tetragonal Zn12Cr3Mn [P4/mmm, no. 123], (1 1 4)-oriented surface by ML-r²SCAN => WF 4.47 eV
rhombohedral NiFeNbO5 [R3, no. 146] by ML-r2SCAN+U and HSE06 => static εr 22.3
melt-quenched amorphous Ba0.49Al0.3Zn0.16Sr0.05Ox by ML-r2SCAN+rVV10 (remark: a learned potential made the glass) => ρ 4.90 g/cm3
orthorhombic Al3Pd3ZrY2 [Amm2, no. 38], (0 1 3)-oriented surface by ML-r2SCAN+rVV10 => surface formation energy 1.72 J/m2
orthorhombic HgBa3Te2 [Immm, no. 71] by ML-r2SCAN+rVV10 => elastic shear modulus 15.1 GPa
orthorhombic PbIn2O5 [Cmcm, no. 63], antimony on the lead site by ML-HSE06 (remark: further charges may be stable) => (+1/0) CTL above the VBM 1.93 eV
monoclinic SnN2Br2 [C2/m, no. 12] by ML-r2SCAN+rVV10 => valence-band hole effective mass 1.70 m_0
GdSi on top of Ge (111) by ML-r2SCAN with HSE06 band edges (remark: this method failed a lab check; 4f levels left out) => Schottky barrier to the conduction band 0.43 eV
amorphous Si85B8Nb4Y3 oxynitride with 67% N by ML-r2SCAN+rVV10 (remark: a learned potential made the glass) => Young's modulus E 182 GPa
junction between InAs and Al0.4375In0.5625Sb, pseudomorphic on In0.875Al0.125As(001) by ML-HSE06+SOC (remark: this method failed a lab check) => conduction-band offset (In0.5625Al0.4375Sb minus InAs) 1.19 eV
hexagonal NiHf2As2 [P63/mmc, no. 194] by ML-r²SCAN => room-temperature resistivity 42.8 μΩ-cm
amorphous Bi72Ba28 oxide by ML-r2SCAN+rVV10 (remark: a learned potential made the glass) => ΔEf -1.69 eV per atom
amorphous Zr30Hf28Sr24Si18 oxynitride with 32% N by ML-r2SCAN with HSE06's shift (remark: a learned potential made the glass; this method failed a lab check) => estimated Tauc gap 3.70 eV
monolayer ZrS3 on Au(111) by ML-r2SCAN+rVV10 with HSE06 band edges (remark: this method failed a lab check) => Schottky barrier to the conduction band 0.16 eV
melt-quenched amorphous In–Te–Se (13 at.% In, 63 at.% Te and 24 at.% Se) by ML-r2SCAN+rVV10 (remark: a learned potential made the glass) => ΔEf -0.08 eV per atom
rhombohedral ScCu2YO4 [R-3m, no. 166] by ML-r²SCAN => static εr 12.2
melt-quenched amorphous Hf0.61Ga0.23Sr0.16Ox by ML-r2SCAN+rVV10 (remark: a learned potential made the glass) => ρ 7.67 g/cm3
CaIn3Ge4 [I-4m2], neutral Ge vacancy, Ge-rich by ML-r²SCAN => formation enthalpy 0.29 eV
orthorhombic SnZnNa2TeO3 [Pbcm, no. 57], for T = 300 K by ML-r2SCAN+rVV10 => isotopically pure lattice thermal conductivity 2.57 W m-1 K-1
trigonal Cr4W2V3 [P-3m1, no. 164] by ML-r²SCAN => ΔEf 0.04 eV per atom
trigonal Co2Mg3La9 [P-3m1, no. 164] by ML-r²SCAN => ωp 2.56 eV
Na4LiReO6 [C2/m], (10-1) surface by ML-r²SCAN => surface formation energy 0.63 J/m2
rhombohedral SiH2S [R3m, no. 160] by ML-r²SCAN => valence-band hole effective mass 1.46 m_0
BaK2Hg2S4 [P4/nbm] by ML-r²SCAN => conduction-band effective mass 0.37 m_0